Estimated by a model fitted to DFT

Calculations on the cubic CoSi(111)/orthorhombic PtSi(100) interface with ML-predicted r²SCAN+rVV10 yield a work of separation of 3.84 J/m².

With ML-predicted r²SCAN+rVV10, we obtain for the L21 Co2FeAl(111)/hexagonal ZrNi3(0001) interface a work of separation of 3.88 J/m².

Calculations on R-3m Ti5Al2C3(0001) on Pm-3m Cu3Au(100) with ML-predicted r²SCAN+rVV10 yield a work of separation of 4.25 J/m².

With ML-predicted r²SCAN+rVV10, we obtain for the cubic Fe(110)/orthorhombic RuSb2(010) interface (remark: this method failed a lab check: work of separation) a work of separation of 2.46 J/m².

With ML-predicted r²SCAN+rVV10, we obtain for the CoSi(110)/Rh(001) interface (remark: this method has passed no lab check, and failed one on pairs that react) a work of separation of 4.32 J/m².

Calculations on the fcc Au(111)/C40 TaGe2(0001) interface with ML-predicted r²SCAN+rVV10 yield a work of separation of 2.35 J/m².

With ML-predicted r²SCAN+rVV10, we obtain for the orthorhombic Co2Si(001)/tetragonal ZrSiS(001) interface a work of separation of 1.51 J/m².

With ML-predicted r²SCAN+rVV10, we obtain for the tetragonal CdGeAs2(110)/cubic RuSi(110) interface a work of separation of 1.9 J/m².

With ML-predicted r²SCAN+rVV10, we obtain for Im-3m Mo(111) on Fm-3m Co2MnSi(110) a work of separation of 4.07 J/m².

Calculations on the cubic AgBr(111)/tetragonal PrOI(001) interface with ML-predicted r²SCAN+rVV10 yield a work of separation of 0.27 J/m².

Calculations on the hexagonal NbSi2(10-10)/fcc Ag(111) interface with ML-predicted r²SCAN+rVV10 yield a work of separation of 2.14 J/m².

With ML-predicted r²SCAN+rVV10, we obtain for the fcc Ag(110)/trigonal MgI2(01-11) interface (remark: this method failed a lab check: work of separation) a work of separation of 0.51 J/m².

With ML-predicted r²SCAN+rVV10, we obtain for the tetragonal Ti5Se4(100)/cubic BeS(100) interface (remark: this method failed a lab check: work of separation) a work of separation of 0.83 J/m².

With ML-predicted r²SCAN+rVV10, we obtain for the C40 TaGe2(10-10)/cubic VN(100) interface a work of separation of 2.14 J/m².

Calculations on the tetragonal MnPd(110)/tetragonal TlInSe2(110) interface with ML-predicted r²SCAN+rVV10 (remark: this method failed a lab check: work of separation) yield a work of separation of 1.43 J/m².

Calculations on the orthorhombic YSi(010)/fcc Pt(110) interface with ML-predicted r²SCAN+rVV10 yield a work of separation of 5 J/m².

With ML-predicted r²SCAN+rVV10, we obtain for the CsCl-type TbZn(100)/monoclinic BiVO4(010) interface (remark: this method failed a lab check: work of separation) a work of separation of 3.6 J/m².

Calculations on F-43m ZnS(110) on P-1 HfZrO4(001) [baddeleyite (001)] with ML-predicted r²SCAN+rVV10 yield a work of separation of 0.7 J/m².

Calculations on the bcc K(111)/cubic LaRu2(100) interface with ML-predicted r²SCAN+rVV10 yield a work of separation of 1.01 J/m².

With ML-predicted r²SCAN+rVV10, we obtain for the tetragonal zirconia-structured ZrO2(001)/Fe(110) interface (remark: this method failed a lab check: a work of adhesion's change between two substrates) a work of separation of 1.82 J/m².

With ML-predicted r²SCAN+rVV10, we obtain for the tetragonal CoPt(101)/monoclinic ScNbO4(010) interface (remark: this method failed a lab check: work of separation) a work of separation of 0.98 J/m².

With ML-predicted r²SCAN+rVV10, we obtain for the cubic Nb3Ge(100)/hexagonal Tm(10-10) interface a work of separation of 3.18 J/m².

Calculations on the monoclinic SrGa4O7(100)/hexagonal BaNiO3(10-10) interface with ML-predicted r²SCAN+rVV10 yield a work of separation of 1.24 J/m².

With ML-predicted r²SCAN+rVV10, we obtain for the MgO(110)/Sr(111) interface (remark: this method failed a lab check: a work of adhesion's change between two substrates) a work of separation of 1.48 J/m².